According to ML-r²SCAN+rVV10, amorphous Si51Ti49 oxide (remark: a learned potential made the glass) has a Young's modulus (Y) of 72 GPa. At the ML-r²SCAN+rVV10 level, C6H6SnN2O4 (space group C2/c) shows an effective mass (holes) of 6 m_0. According to ML-r²SCAN, triclinic Gd3NbO7 (space group P-1) (remark: without LO-TO splitting) has a maximum zone-center phonon frequency (no LO-TO splitting) of 828 cm⁻¹. According to ML-r²SCAN+rVV10, V2Te (space group P4/nmm) has a shear modulus of elasticity of 32 GPa.